Machine-learning estimates, not calculations

estimated r²SCAN+rVV10 run on PbFCl-type LaSF(001)/rhombohedral Ba2NF(0001) junction finished: ideal work of separation (W_sep) = 1.1 J/m2
estimated r²SCAN+rVV10 run on monoclinic ZrTe3(10-1)/hexagonal NbN(10-11) junction finished: ideal work of separation (W_sep) = 2.4 J/m2